Neural-network predictions.

Sc2UO6 (P-31m, no. 162) | ML-r2SCAN meta-GGA | formation energy: -3.6 eV/atom